Machine-learning estimates for possibly hypothetical materials:

| Crystal | Symmetry | Method | Energy offset of the next same-spin conduction band [eV] |
|---|---|---|---|
| Y₁₆Bi₁₅CrO₄₈ | P1 | ML-r2SCAN+U | 0.26 |
| Cs₂K₁₂Ce₃Np₉GeS₂₈ | R3̄m | ML-r2SCAN+rVV10 | 0.03 |